Estimates, from a fitted model

Columns: ML-estimated band gap [eV]; ML-estimated mean atomic volume [Å³]
CsBa2Nb3S10, 1.54, 25.3
Ba3Se4, 1.75, 32.7
Li3NdBr6, 5.03, 25.9
Cu2CdGeTe0.03S0.97Se3, 1.49, 22.3
Li0.6Ag0.4Cl, 4.51, 19.42
K2EuSi0.25Ge0.75Se5, 1.50, 29.0
Ba2LaInTe5, 1.43, 36.4
Nb2Eu4S11, 1.40, 21.6